Compound; Space group; Theory; Longitudinal wave velocity [km s⁻¹]
tetragonal Au5Rh4Al; P4/mmm; ML-r²SCAN; 4.03